ML estimates for known or invented materials (not simulated directly).

ML-DFT (r2SCAN) run on YZr21Al7Ge3N8 [P1] finished: mean linear CTE at 300 K = 7.4 ppm/°C
ML-r²SCAN, quasi-harmonic to first order run on PbCeFe [P4/nmm] finished: r2SCAN-calculated average linear thermal expansivity at T = 300 K = 14.1 ppm/°C
ML-DFT (r2SCAN) run on Nb3Rh2Pt [P4/mmm] finished: mean linear CTE at 300 K = 7.9 ppm/°C
ML-r²SCAN, quasi-harmonic to first order run on Pt2TiGe [Pmmn] finished: r2SCAN-calculated average linear thermal expansivity at T = 300 K = 11.0 ppm/°C
ML-r²SCAN, quasi-harmonic to first order run on tetragonal K4RuGe [P4/nmm] finished: r2SCAN-calculated average linear thermal expansivity at T = 300 K = 28.1 ppm/°C
ML-r²SCAN, quasi-harmonic to first order run on orthorhombic La6AlSi9Pt3 [Pmmn] finished: r2SCAN-calculated average linear thermal expansivity at T = 300 K = 9.5 ppm/°C
ML-DFT (r2SCAN) run on orthorhombic V3Ni5 [Cmmm] finished: mean linear CTE at 300 K = 9.8 ppm/°C
ML-r²SCAN, quasi-harmonic to first order run on tetragonal Na10O3Cl4 [I4/mmm] finished: r2SCAN-calculated average linear thermal expansivity at T = 300 K = 31.2 ppm/°C
ML-r²SCAN, quasi-harmonic to first order run on trigonal PbB12H12 [P31c] finished: r2SCAN-calculated average linear thermal expansivity at T = 300 K = 22.2 ppm/°C
ML-r²SCAN, quasi-harmonic to first order run on cubic Sr2HoThTa3O13 [Fm-3m] finished: r2SCAN-calculated average linear thermal expansivity at T = 300 K = 8.0 ppm/°C
ML-DFT (r2SCAN) run on orthorhombic LaV2 [Cmcm] finished: mean linear CTE at 300 K = 11.6 ppm/°C
ML-r²SCAN, quasi-harmonic to first order run on tetragonal Sc2VInN [P4/mmm] finished: r2SCAN-calculated average linear thermal expansivity at T = 300 K = 8.5 ppm/°C